Estimates, from a fitted model

For each compound: ML-estimated static dielectric constant; ML-estimated Debye θ [K]; ML-estimated enthalpy of formation [eV per atom]
Au5Cl21Er2 5.0, 124, -1.0
Ca3La0.97Sr0.03Ta3O12 (R-3m) 30, 440, -3.4
DyO3Yb 20, 399, -3.8
Ag4La3O9P 17, 290, -2.3
Al0.42In0.58P 11, 364, -0.51
SrHf0.83Ti0.17O3 38, 484, -3.6
Ba3Al2Si2.85Sn0.15O12 (Ia-3d, #230) 10, 524, -3.4
CsSnS2 12, 149, -0.9
AgBiMoS8W 23, 208, -0.44
MgNaS4V (Cmcm, #63) 10, 279, -1.2
Ce2FeO6Sb 22, 399, -2.8
La2MnMg0.75Cd0.25O6 24, 436, -3.1
Cs4Zr2TiC4O16 14, 329, -2.5
Ba1.98Sr0.02InNbMo0.02O6.06 31, 455, -2.9
CuMgMo2O8 9, 394, -2.0
NO3Y3 (P2_1/c, #14) 18, 487, -3.4
AlHO5SiZn 7.5, 615, -2.6
DyO6PTi 16, 514, -3.3
Ba5NbO15P3 (P-3m1, #164) 11, 351, -3.2
Dy2S7Te2 15, 221, -1.1
Ba2PrPO6 19, 388, -3.3
Ba4GdB3O10 12, 337, -3.2
AlO6TiV (P4_2/mnm, #136) 31, 742, -3.0
H2Nd2O26SiV8 11, 382, -2.6